Estimated by a model fitted to DFT

Crystal	Theory	Remark	Interfacial work of separation [J/m²]
CaMnO3(010) on an YTaO4(001) substrate	ML-predicted r2SCAN+rVV10	-	2.1
P4/mbm Hf3Ge2(111) on R-3m RbLuS2(10-11)	ML-predicted r2SCAN+rVV10	this method failed a lab check: work of separation	1.1
PrPt2(110) on a TiAl3(112) substrate	ML-predicted r2SCAN+rVV10	-	3.3
NbTe4(110) on a Ca3SiO(100) substrate	ML-predicted r2SCAN+rVV10	this method failed a lab check: work of separation	1.5
Pd2Si(0001) on a Si2N2O(100) substrate	ML-predicted r2SCAN+rVV10	this method failed a lab check: work of separation	2.4
Pt(110) on a Mg2Ge(110) substrate	ML-predicted r2SCAN+rVV10	this method failed a lab check: work of separation	3.8
CoGe2(111) on a KYS2(0001) substrate	ML-predicted r2SCAN+rVV10	this method failed a lab check: work of separation	0.3
La(111)/MnP-type NiGe(210)	ML-predicted r2SCAN+rVV10	this method has passed no lab check, and failed one on pairs that react	2.9
Im-3m W(110) on Fm-3m NaI(100)	ML-predicted r2SCAN+rVV10	this method failed a lab check: work of separation	0.5
Mo(110)/O-ended delafossite-type PtCoO2(01−11)	ML-predicted r2SCAN+rVV10	this method has passed no lab check, and failed one on pairs that react	3.8
LaOBr(001) on a ScAuSn(100) substrate	ML-predicted r2SCAN+rVV10	-	0.3
Co2FeGa(100) on a MoSe2(0001) substrate	ML-predicted r2SCAN+rVV10	this method failed a lab check: work of separation	1.3
ZrPtGe(100) on a NbPd3(001) substrate	ML-predicted r2SCAN+rVV10	-	4.1
NbP(001) on a Cu3PSe4(110) substrate	ML-predicted r2SCAN+rVV10	this method failed a lab check: work of separation	2.7
FePd(101) on a Ca4Sb2O(001) substrate	ML-predicted r2SCAN+rVV10	this method failed a lab check: work of separation	1.6
NiAl(110) on HfN(110) (rock salt structure)	ML-predicted r2SCAN+rVV10	this method has passed no lab check, and failed one on pairs that react	3